ML estimates for known or invented materials (not simulated directly):

We ran ML-r²SCAN on RuAl on an AlGaAs<sub>2</sub> (110) substrate and found that its specific interface energy γ<sub>i</sub> is 1.03 J m-2.

We ran ML-r2SCAN, quasi-harmonic to first order on GaPSe<sub>3</sub> in R3c, no. 161 and found that its average linear CTE at 300 K (r2SCAN) is 18.4 ppm/K.

We ran ML-HSE on VNbAg<sub>6</sub>Se<sub>8</sub> in P-4m2, no. 115 and found that its ion-clamped dielectric constant is 5.20.

When ordered Hf<sub>2.5</sub>Zr<sub>0.5</sub>Zn<sub>2</sub> in P4/mmm, no. 123 is calculated with ML-r²SCAN, the estimated band gap is 0.00 eV.

When VAg<sub>2</sub>CsSe<sub>2</sub>S<sub>2</sub> in P2, no. 3 is calculated with ML-r²SCAN, the effective mass of electrons is 4.5 m_e.

When the MoP (10-11)/MgGeP<sub>2</sub> (110) interface is calculated with ML-r2SCAN+rVV10 with HSE06 band edges (remark: this method failed a lab check), the electron injection barrier is 0.94 eV.

When Ti migration by the interstitial mechanism in Cu2TiSi4O12 in C2/m (charge: 2, path: the easiest) is calculated with ML-HSE06 on a learned potential's paths, the migration barrier is 1.84 eV.

We ran ML-r2SCAN+rVV10 on the neutral tellurium vacancy (VTe) in Al<sub>2</sub>GeTe<sub>2</sub> in P2<sub>1</sub>/m, no. 11 (Te-rich) and found that its ΔE<sub>f</sub> is 2.97 eV.

When germanium triphosphide in R-3m, no. 166 is calculated with ML-GGA-PBEsol, the shear modulus G is 36.4 GPa.

We ran ML-HSE on CsV<sub>2</sub>O<sub>13</sub>I<sub>3</sub> in P2<sub>1</sub>2<sub>1</sub>2<sub>1</sub>, no. 19 and found that its ion-clamped dielectric constant is 3.80.

When a dilute Mn impurity in face-centered cubic nickel is calculated with ML-r²SCAN, the heat of solution ΔH<sub>sol</sub> from the pure element is -0.43 eV.

We ran ML-r²SCAN on Co<sub>2</sub>Al<sub>14</sub>Ta<sub>2</sub>Zr<sub>24</sub>Pr in P4/mmm, no. 123 and found that its plasma energy is 2.27 eV.

We ran ML-r2SCAN, quasi-harmonic to first order on V<sub>4</sub>SrK<sub>2</sub>O<sub>12</sub> in P4/nbm, no. 125 and found that its average linear CTE at 300 K (r2SCAN) is 15.8 ppm/K.

When PrLiO<sub>2</sub> in P2<sub>1</sub>/c, no. 14 is calculated with ML-r²SCAN, the ε(0) is 19.8.

When monolayer MoSi2N4 on Ti2CCl2 is calculated with ML-r2SCAN+rVV10, the unrelaxed separation energy per unit area is 0.29 J m-2.

When Sc<sub>2</sub>O<sub>2</sub>S (0001) on PbSe (110) is calculated with ML-r2SCAN+rVV10 with HSE06 band edges, the valence band offset (Sc<sub>2</sub>O<sub>2</sub>S relative to PbSe) is -1.24 eV.